FeCo2(SbO4)2 [R-3] was studied in ML-r²SCAN+U (remark: without LO-TO splitting), where its highest zone-center phonon equals 713 cm⁻¹.
Within ML-r²SCAN+rVV10, Rb2Ti2Se5 [C2/c] (remark: without LO-TO splitting) is found to have a highest zone-center phonon of 370 cm⁻¹.
CsLaS2 [R-3m] was studied in ML-r²SCAN+rVV10 (remark: without LO-TO splitting), where its highest zone-center phonon equals 252 cm⁻¹.
CsTaMoO6 [Ima2] was studied in ML-r2SCAN meta-GGA (remark: without LO-TO splitting), where its highest zone-center phonon equals 966 cm⁻¹.
Within ML-r2SCAN meta-GGA, Sr2Ti7O18 [Pm] (remark: without LO-TO splitting) is found to have a highest zone-center phonon of 1060 cm⁻¹.
Within ML-r2SCAN meta-GGA, KGdCuWO6 [P21] (remark: without LO-TO splitting) is found to have a highest zone-center phonon of 868 cm⁻¹.
Within ML-r²SCAN+rVV10, BiAsS3 [Pnma] (remark: without LO-TO splitting) is found to have a highest zone-center phonon of 341 cm⁻¹.
Within ML-r2SCAN meta-GGA, KSrCl3 [Pm-3m] (remark: without LO-TO splitting) is found to have a highest zone-center phonon of 229 cm⁻¹.
Within ML-r2SCAN meta-GGA, BTiSbO6 [P42nm] (remark: without LO-TO splitting) is found to have a highest zone-center phonon of 985 cm⁻¹.
potassium triborate (KB3O5) [P212121] was studied in ML-r2SCAN meta-GGA (remark: without LO-TO splitting), where its highest zone-center phonon equals 1537 cm⁻¹.
Within ML-r²SCAN+rVV10, ZnYInSe3 [Cmcm] (remark: without LO-TO splitting) is found to have a highest zone-center phonon of 236 cm⁻¹.
LiBe5HgI13 [P-1] was studied in ML-r2SCAN meta-GGA (remark: without LO-TO splitting), where its highest zone-center phonon equals 556 cm⁻¹.
Within ML-r²SCAN+rVV10, Sc7SbS5 [Cmcm] (remark: without LO-TO splitting) is found to have a highest zone-center phonon of 382 cm⁻¹.
Within ML-HSEsol, Rb2CaSnS4 [I-42m] (remark: without LO-TO splitting) is found to have a highest zone-center phonon of 361 cm⁻¹.
Within ML-r2SCAN meta-GGA, KRb2Bi3F12 [Ama2] (remark: without LO-TO splitting) is found to have a highest zone-center phonon of 463 cm⁻¹.
indium(II) sulfide (InS) [R3m] was studied in ML-r²SCAN+rVV10 (remark: without LO-TO splitting), where its highest zone-center phonon equals 296 cm⁻¹.